Approximate values from a learned model for materials that may not exist (not calculations):

ML-r2SCAN+rVV10 with HSE06 band edges predicts that the Ge(110) (Fd-3m)/Pr2O2Te(103) (I4/mmm) interface (remark: 4f levels left out) has a conduction offset (film less substrate) of -0.53 eV.